| Compound | Space group | System | Method | Result |
|---|---|---|---|---|
| NaBaGeTaO6 | F-43m | Ge and Na on each other's sites, charge: 0 | ML-r2SCAN | antisite pair formation energy (nearby sites) 4.85 eV |
| amorphous As–Sb–S (9 at.% As, 11 at.% Sb and 80 at.% S) | - | - | an ML model of a learned potential | ρ 2.77 g/cm3 |